Machine-learning estimates, not calculations

Within surrogate HSE06, migration of the tungsten interstitial in monoclinic HfO2 (space group P21/c) (+1 charge state) is found to have a migration barrier of 3.07 eV. Within surrogate r2SCAN, migration of the platinum interstitial in ordered zinc-blende In0.5Ga0.5As (space group P-4m2) (neutral) is found to have a migration barrier of 0.49 eV. Zr migration by the interstitial mechanism in YF3 (space group Pnma) (orthorhombic, charge +4) was studied in estimated r2SCAN, where its migration barrier equals 2.33 eV. Ge migration by the interstitial mechanism in GaP (space group F-43m) (zinc-blende, charge +1) was studied in surrogate HSE06, where its migration barrier equals 0.92 eV. Within ML-estimated r2SCAN, Re migration by the vacancy mechanism in Al2O3 (space group C2/m) (θ-phase, on Al's site, paired with a vacancy of Al, charge -2) is found to have a migration barrier of 2.93 eV. Migration of the tungsten interstitial in β-Ga2O3 (space group C2/m) (+3 charge state) was studied in ML-predicted HSE06, where its migration barrier equals 1.57 eV. V_C-mediated Ga_C diffusion in rock-salt CTa (space group Fm-3m) was studied in ML-r2SCAN, where its migration barrier equals 4.47 eV. Within ML-predicted HSE06, V_In-mediated Ga_In diffusion in bixbyite In2O3 (space group Ia-3) (-3 charge state) is found to have a migration barrier of 2.03 eV. V_C-mediated N_C diffusion in 3C-CSi (space group F-43m) (-2 charge state) was studied in estimated r2SCAN, where its migration barrier equals 3.8 eV. Within ML-estimated HSE06, migration of the bromine interstitial in rhombohedral AlLaO3 (space group R-3c) (-1 charge state) is found to have a migration barrier of 1.15 eV. Migration of the barium interstitial in anatase O2Ti (space group I41/amd) (+2 charge state) was studied in surrogate HSE06, where its migration barrier equals 1.05 eV. Migration of the manganese interstitial in bixbyite O3Y2 (space group Ia-3) (+1 charge state) was studied in ML-predicted HSE06, where its migration barrier equals 0.89 eV. Within ML-HSE06, migration of the yttrium interstitial in CdTe (+3 charge state) is found to have a migration barrier of 1.24 eV. V_O-mediated I_O diffusion in α-quartz GeO2 (space group P3121) (+3 charge state) was studied in ML-estimated r2SCAN, where its migration barrier equals 2.91 eV. W migration by the vacancy mechanism in NiSi2 (space group Fm-3m) (fluorite-type, on Si's site, paired with a vacancy of Si) was studied in ML-predicted r2SCAN, where its migration barrier equals 1.92 eV. V_Ca-mediated Ta_Ca diffusion in fluorite-type CaF2 (space group Fm-3m) (+1 charge state) was studied in ML-estimated r2SCAN, where its migration barrier equals 2.94 eV. Cu migration by the vacancy mechanism in ZnO (space group P63mc) (wurtzite, on Zn's site, paired with a vacancy of Zn, charge -3) was studied in ML-estimated r2SCAN, where its migration barrier equals 1.18 eV. Within surrogate r2SCAN, migration of the rhenium interstitial in GaN (+4 charge state) is found to have a migration barrier of 1.98 eV. Migration of the iodine interstitial in ordered zinc-blende Si0.5Ge0.5 (space group F-43m) (+1 charge state) was studied in ML-HSE06, where its migration barrier equals 1.87 eV. Migration of the tantalum interstitial in rutile O2Sn (space group P42/mnm) (+2 charge state) was studied in ML-estimated HSE06, where its migration barrier equals 1.44 eV. Migration of the antimony interstitial in zinc-blende AsB (space group F-43m) (+1 charge state) was studied in surrogate HSE06, where its migration barrier equals 1.85 eV. Migration of the selenium interstitial in wurtzite BeO (space group P63mc) (neutral) was studied in estimated r2SCAN, where its migration barrier equals 1.48 eV. Within estimated r2SCAN, migration of the copper interstitial in orthorhombic N2OSi2 (space group Cmc21) (+2 charge state) is found to have a migration barrier of 0.43 eV. Ti migration by the vacancy mechanism in CoSi2 (space group Fm-3m) (fluorite-type, on Si's site, paired with a vacancy of Si) was studied in estimated r2SCAN, where its migration barrier equals 1.96 eV. Migration of the nitrogen interstitial in tetragonal O3SrTi (space group I4/mcm) (+1 charge state) was studied in ML-HSE06, where its migration barrier equals 1.42 eV. V_Si-mediated Nb_Si diffusion in Si (neutral) was studied in estimated HSE06, where its migration barrier equals 2.17 eV. V_O-mediated S_O diffusion in garnet Al5O12Y3 (space group Ia-3d) (+2 charge state) was studied in surrogate r2SCAN, where its migration barrier equals 1.81 eV. Ru migration by the interstitial mechanism in BN (space group P63/mmc) (hexagonal, charge +2) was studied in ML-HSE06, where its migration barrier equals 0.77 eV. V_O-mediated N_O diffusion in tetragonal O2Zr (space group P42/nmc) (+1 charge state) was studied in ML-estimated HSE06, where its migration barrier equals 1.19 eV. Within surrogate r2SCAN, migration of the molybdenum interstitial in bulk 2H-S2W (space group P63/mmc) (+1 charge state) is found to have a migration barrier of 1.2 eV. Within ML-estimated r2SCAN, Be migration by the vacancy mechanism in ZnS (space group F-43m) (zinc-blende, on Zn's site, paired with a vacancy of Zn, charge -2) is found to have a migration barrier of 1.52 eV. V_Si-mediated Mn_Si diffusion in orthorhombic NiSi (space group Pnma) was studied in estimated r2SCAN, where its migration barrier equals 1.74 eV.